Neural-network predictions for possibly hypothetical materials (not first-principles results)

At the ML-r2SCAN level, amorphous La0.44Al0.43Si0.13O1.56 (remark: a learned potential made the glass) shows a static dielectric constant of 15.
According to ML-r2SCAN, amorphous Si0.68La0.25Zr0.07O1.87 (remark: a learned potential made the glass) has a static dielectric constant of 9.
At the ML-r2SCAN level, amorphous Ge0.31S0.26Se0.24Sn0.19 (remark: a learned potential made the glass) shows a static dielectric constant of 26.
According to ML-r2SCAN, amorphous Zn0.54Si0.21Sn0.13W0.12O1.58 (remark: a learned potential made the glass) has a static dielectric constant of 11.
According to ML-r2SCAN, amorphous Al0.86Zr0.14Ox (remark: a learned potential made the glass) has a static dielectric constant of 11.
According to ML-r2SCAN, amorphous Si0.55Nb0.33Ti0.12O2.17 (remark: a learned potential made the glass) has a static dielectric constant of 9.
At the ML-r2SCAN level, amorphous Ta0.38Sn0.33Al0.29O2.04 (remark: a learned potential made the glass) shows a static dielectric constant of 14.
According to ML-r2SCAN, amorphous Ca0.82Ga0.18Ox (remark: a learned potential made the glass) has a static dielectric constant of 13.